Values estimated by a neural network for possibly hypothetical materials (not first-principles results):

We ran ML-r2SCAN with HSE06 band edges on Rh3Se8 on AlAs(110) (remark: this method failed a lab check) and found that its n-type barrier height is 0.96 eV. When Ru2Si on AlN(0001) is calculated with ML-r2SCAN with HSE06 band edges (remark: this method failed a lab check), the n-type barrier height is 2.56 eV.